About these data: all values are estimated by a machine-learned model of the named method and are neither calculated nor measured. Some random noise has been added.

Estimated r2SCAN puts the work of separation (relaxed, with the impurity staying on whichever surface gives the lower energy) for Ni(001)/Ga2O3(010) (β-gallia structure) with a sheet density of 1.0e15 N atoms per cm² between film and substrate (remark: not checked against measurements) at 0.3 J/m2.
Estimated r2SCAN puts the interfacial work of separation (both surfaces relaxed, impurity retained by the one that binds it more strongly) for a film of Al(001) on ReB2(10-10) (rhenium diboride structure) with an amount of Zr equivalent to 0.88 ML at the interface (remark: not checked against measurements) at 3.1 J/m2.
As for an overlayer of Pt(111) on O-ended PtCoO2(0001) (delafossite structure) with an amount of S equivalent to 1/4 ML at the buried interface (remark: this method has passed no lab check, and failed one on pairs that react), the relaxed work of separation (cost per unit area of detaching the film, with the impurity on the more favourable face) with estimated r2SCAN+rVV10 comes out at 0.2 J/m².
In this work, the impurity-modified work of separation for the Au(001)/ScB2(10-11) (aluminium diboride structure) interface after the addition of S at a coverage of 1.12 ML (remark: not checked against measurements) at the estimated r2SCAN level is 0.26 J/m2.
Entry for an overlayer of CuAu(101) on 4H-type SiC(10-10) with an amount of H equivalent to 0.15 ML at the buried interface (remark: not checked against measurements): estimated r2SCAN work of separation (relaxed separated slabs minus the joined interface, per unit area, with the impurity on its preferred side) = 1.1 J/m2.
Within estimated r2SCAN+rVV10, the relaxed work of separation (cost per unit area of detaching the film, with the impurity on the more favourable face) for Pb(001) on molybdenum disilicide-type WSi2(110) with 1.3e15 atoms/cm² of P between them (remark: this method has passed no lab check, and failed one on pairs that react) comes to about 0.8 J/m².
Based on estimated r2SCAN+rVV10, the relaxed separation energy per unit area for a layer of Ba(110) on a substrate of calcium hexaboride-type LaB6(111) with 4.0 F atoms per square nanometre sandwiched between them (remark: this method has passed no lab check, and failed one on pairs that react) is estimated at about 1.26 J/m2.
Turning to the Ir(111)-on-delafossite-type PtCoO2(11-20) interface carrying P at 4.3 atoms per nm² (remark: this method has passed no lab check, and failed one on pairs that react), the estimated r2SCAN+rVV10 relaxed work of separation (cost per unit area of detaching the film, with the impurity on the more favourable face) amounts to 1.66 J/m2.
